According to ML-DFT (r2SCAN), Ga and Y on each other's sites in YGa3N4 (P63/mmc) (charge: 0) has an energy to exchange two nearby atoms of 1.20 eV.
According to ML-DFT (r2SCAN), NaBiO2 (Pmna) has a mean electron effective mass of 0.55 electron masses.
According to ML-DFT (r2SCAN), Co₉Mg₂Ca (R-3m) has a mean linear thermal expansion at 300 K of 13.4 ppm/K.
According to ML-HSE06 + SOC, the junction between GaP₀.₄₃₇₅As₀.₅₆₂₅ and Ga₀.₁₈₇₅In₀.₈₁₂₅P, strained to GaAs (001) (remark: this method failed a lab check) has an electron barrier from the first layer into the second of -0.33 eV.
According to ML-DFT (r2SCAN), CrYAg₂C (P4/mmm) has a plasma frequency of 3.53 eV.
According to ML-r²SCAN and HSE06, barium hexahydroxocuprate(II) (P2₁/c) has a static dielectric constant of 11.3.
According to ML-r²SCAN on a learned potential's paths, V_Al migration in Al₄GeC₄ (P6₃mc) (ion charge: 3, path: the easiest) has a migration barrier of 1.35 eV.
At the ML-r²SCAN+rVV10 level, SrS(100) (Fm-3m)/ScAlN₂(010) (Pmc2₁) [wurtzite (10-10)] (remark: this method failed a lab check) shows a work of separation of 0.95 J/m².